Estimates, from a fitted model

For each compound: ML-estimated forbidden gap [eV]; ML-estimated static relative permittivity; ML-estimated thermal conductivity [W/m·K]
Li1.9Cs0.1CO3: 7.13 5.8 2.18
Ta2Tl3SiSe11: 1.28 16.8 0.53
NdBSeO2: 3.27 10.2 3.28
W2BiDyO9: 3.28 25.5 1.45
Sb2S4Pb: 1.54 82 0.83
BiV2ScO8 (space group I41/amd): 2.57 31.9 2.53
AgZnCsTe2: 2.13 10.2 0.493
BiSnRbS4: 1.71 23.2 0.69
CuHoO2 (space group R-3m): 3.55 9.8 6.0
Ge0.1Ga0.9As0.98Si0.02: 1.28 13.8 7.8
Bi4Li2O7: 2.71 25.4 1.65
La1.9Gd0.1Co2Se2O3: 1.40 20.8 2.15
SbOBr: 2.99 29.3 1.48
Al0.02Ga0.98As: 1.45 12.8 20.8
La0.78Y0.22H3: 2.08 23.5 3.34
Nb2Cu3AsSe11: 1.09 11.6 1.43